ML-r²SCAN gives Zn3Cd2Hg3Se8 (P3m1) an electronic contribution to the dielectric constant from r2SCAN of 9.
ML-HSE06 gives SrInI2F (P4/nmm) an electronic contribution to the dielectric constant of 4.7.
ML-HSE06 predicts that BiVSbO6 (P42nm) has an electronic contribution to the dielectric constant of 5.3.
ML-HSE06 gives KLaS2 (potassium lanthanum sulfide) (R-3m) an electronic contribution to the dielectric constant of 4.3.